Estimated by a model fitted to DFT

Crystal & Theory & Remark & Work of separation [J/m²] \\
\hline
LaTe (100)/Mg (10-10) & ML-predicted r2SCAN+rVV10 & - & 0.84 \\
Pt₃Si (11-1)/BeSiN₂ (100) & ML-predicted r2SCAN+rVV10 & this method failed a lab check: work of separation & 3.14 \\
P63/mmc Tm(10-11) on C2/m CuAl(11-2) & ML-predicted r2SCAN+rVV10 & - & 3.05 \\
LuMg (100)/Nb₂₁S₈ (110) & ML-predicted r2SCAN+rVV10 & - & 3.24 \\
PtSb (10-10)/ThRh₃ (100) & ML-predicted r2SCAN+rVV10 & - & 3.15 \\
Ir (110)/WSi₂ (001) & ML-predicted r2SCAN+rVV10 & - & 5.17 \\
YIr₂ (110)/Ba₃SnO (110) & ML-predicted r2SCAN+rVV10 & - & 1.96 \\
Nb (110)/CuBS₂ (101) & ML-predicted r2SCAN+rVV10 & this method failed a lab check: work of separation & 2.8 \\
Zr₂InN (0001)/AuSn (10-10) & ML-predicted r2SCAN+rVV10 & - & 3.04 \\
Mo₂C (111)/Cu₂GeTe₃ (010) & ML-predicted r2SCAN+rVV10 & - & 2.22 \\
Pm-3n Nb3Sn(110) on P-4m2 Ga2AsP(112) [zincblende (110)] & ML-predicted r2SCAN+rVV10 & this method failed a lab check: work of separation & 3.5 \\
Immm V3B4(001) on I4/mmm SnF4(001) & ML-predicted r2SCAN+rVV10 & this method failed a lab check: work of separation & 1.63 \\
P4/mmm FePt(100) on Fddd Sc2S3(001) & ML-predicted r2SCAN+rVV10 & this method failed a lab check: work of separation & 1.73 \\
Cr₅B₃ (101)/Ir (100) & ML-predicted r2SCAN+rVV10 & - & 6.29 \\
TiSe₂ (0001)/ZnSnF₆ (01-12) & ML-predicted r2SCAN+rVV10 & this method failed a lab check: work of separation & 0.17 \\
YTaO₄ (010)/HfSe₃ (10-1) & ML-predicted r2SCAN+rVV10 & - & 0.67 \\
Ag (110)/δ-NbN (100) & ML-predicted r2SCAN+rVV10 & - & 1.44 \\
Cmcm LaRh(010) on P63/mmc Co(0001) & ML-predicted r2SCAN+rVV10 & - & 2.54 \\
P63mc AlN(11-20) on I41/amd ScPO4(110) & ML-predicted r2SCAN+rVV10 & - & 1.11 \\
Ni₃Sn₄ (100)/SrF₂ (111) & ML-predicted r2SCAN+rVV10 & this method failed a lab check: work of separation & 0.62 \\
LaSn₃ (111)/Ca (111) & ML-predicted r2SCAN+rVV10 & - & 1.6 \\
Ag₃AsS₄ (010)/CaMg₂As₂ (10-11) & ML-predicted r2SCAN+rVV10 & - & 0.62 \\
cubic La (110)/ErNiSb (110) & ML-predicted r2SCAN+rVV10 & this method failed a lab check: work of separation & 2.23 \\
ZrB₂ (11-20)/InN (11-20) & ML-predicted r2SCAN+rVV10 & this method failed a lab check: work of separation & 3.26 \\
Pm-3m YbPd(110) on I-42d ZnSnAs2(110) & ML-predicted r2SCAN+rVV10 & this method failed a lab check: work of separation & 1.88 \\
Pnma Ni2Si(100) on P4/ncc Sr3SiO5(100) & ML-predicted r2SCAN+rVV10 & this method failed a lab check: work of separation & 1.17 \\
Pd₃S (111)/BaNb₄O₆ (001) & ML-predicted r2SCAN+rVV10 & - & 1.5 \\
Fm-3m Co2MnAl(111) on P63/mmc MoSe2(0001) & ML-predicted r2SCAN+rVV10 & this method failed a lab check: work of separation & 1.41 \\
Zr₂InN (10-10)/MgAl₂Se₄ (0001) & ML-predicted r2SCAN+rVV10 & this method failed a lab check: work of separation & 0.52 \\
Pd₃Te₂ (021)/Bi (0001) & ML-predicted r2SCAN+rVV10 & - & 1.04 \\
Mo₂B (001)/Co₂Si (100) & ML-predicted r2SCAN+rVV10 & - & 5.39 \\
F-43m BP(111)B on P63/mmc InGaO3(0001) & ML-predicted r2SCAN+rVV10 & - & 2.83 \\